Estimates, from a fitted model

Columns: ML-estimated formation energy [eV atom⁻¹]; ML-estimated average atomic volume [Å³]; ML-estimated bulk modulus K [GPa]
Sr(BrO3)2 = -0.8 16.37 32
ZnIn = -0.04 20.3 53
ScI3 = -1.4 38.3 14
SbTe3 = -0.08 32.6 29
EuBr2 = -2.4 31.8 29
La2IrF8 = -3.5 14.32 78
CaH2O5S = -2.0 10.88 47
InTe3 = -0.24 33.3 22
Co2Sn5 = -0.11 19.56 100
AgSi2 = 0.09 18.11 90
Os0.99Pt0.01 = -0.04 14.02 410
ZrSn0.26Se1.74 = -1.4 23.8 58
Ag3BS3 = -0.24 18.95 35
ZrP4O12 (P4/n) = -2.7 13.51 39
CeAl4 = -0.39 20.6 78
SbGe3 (Pm-3m, cubic) = 0.05 22.0 62
Cu3O4 = -0.58 10.55 120
Li3Yb2Ce2PO10 = -3.3 12.01 110
SeF4 = -1.7 15.68 11
La2Sn2S7 = -1.4 23.0 66
K2WF6 = -2.9 15.55 30
ZrAl3Fe10 = -0.23 13.08 140
Cs2CuF4 = -2.6 20.0 27
Rb2NaLaBr6 = -2.1 36.9 15